According to ML-HSE06 + spin-orbit coupling, the In$_{0.625}$Ga$_{0.375}$Sb/InSb interface, (001) orientation, at the in-plane lattice constant of AlSb (remark: this method failed a lab check) has an E$_{c}$(InSb) - E$_{c}$(In$_{0.625}$Ga$_{0.375}$Sb) of 0.04 eV.
At the ML-HSE06 + spin-orbit coupling level, In0.0625Ga0.9375N/GaN on AlN(0001) (remark: this method failed a lab check) shows an E$_{c}$(GaN) - E$_{c}$(In$_{0.0625}$Ga$_{0.9375}$N) of 0.21 eV.
At the ML-HSE06 + spin-orbit coupling level, the Al$_{0.5}$Ga$_{0.5}$As/Al$_{0.25}$Ga$_{0.75}$As$_{0.4375}$P$_{0.5625}$ interface, (001) orientation, at the in-plane lattice constant of GaAs (remark: this method failed a lab check) shows an E$_{c}$(Al$_{0.25}$Ga$_{0.75}$As$_{0.4375}$P$_{0.5625}$) - E$_{c}$(Al$_{0.5}$Ga$_{0.5}$As) of -0.17 eV.
At the ML-HSE06 + spin-orbit coupling level, the In$_{0.3125}$Ga$_{0.6875}$P/Al$_{0.5}$Ga$_{0.5}$P interface, (001) orientation, at the in-plane lattice constant of Al$_{0.6875}$Ga$_{0.3125}$P (remark: this method failed a lab check) shows an E$_{c}$(Al$_{0.5}$Ga$_{0.5}$P) - E$_{c}$(In$_{0.3125}$Ga$_{0.6875}$P) of -0.22 eV.
According to ML-HSE06 + spin-orbit coupling, Hg0.3125Cd0.25Mg0.4375S/Cd0.4375Mg0.5625S0.875Te0.125 on GaAs(001) (remark: this method failed a lab check) has an E$_{c}$(Cd$_{0.4375}$Mg$_{0.5625}$S$_{0.875}$Te$_{0.125}$) - E$_{c}$(Hg$_{0.3125}$Cd$_{0.25}$Mg$_{0.4375}$S) of 0.63 eV.
According to ML-HSE06 + spin-orbit coupling, the In$_{0.0625}$Al$_{0.625}$Ga$_{0.3125}$As$_{0.8125}$P$_{0.1875}$/In$_{0.5}$Al$_{0.1875}$Ga$_{0.3125}$P interface, (001) orientation, at the in-plane lattice constant of GaAs (remark: this method failed a lab check) has an E$_{c}$(In$_{0.5}$Al$_{0.1875}$Ga$_{0.3125}$P) - E$_{c}$(In$_{0.0625}$Al$_{0.625}$Ga$_{0.3125}$As$_{0.8125}$P$_{0.1875}$) of 0.03 eV.
According to ML-HSE06 + spin-orbit coupling, the Hg$_{0.5}$Mg$_{0.5}$S/In$_{0.625}$Ga$_{0.375}$As interface, (001) orientation, at the in-plane lattice constant of GaAs (remark: this method failed a lab check) has an E$_{c}$(In$_{0.625}$Ga$_{0.375}$As) - E$_{c}$(Hg$_{0.5}$Mg$_{0.5}$S) of 0.09 eV.
At the ML-HSE06 + spin-orbit coupling level, the In$_{0.125}$Ga$_{0.875}$As$_{0.1875}$Sb$_{0.8125}$/ZnSe interface, (001) orientation, at the in-plane lattice constant of GaSb (remark: this method failed a lab check) shows an E$_{c}$(ZnSe) - E$_{c}$(In$_{0.125}$Ga$_{0.875}$As$_{0.1875}$Sb$_{0.8125}$) of 0.00 eV.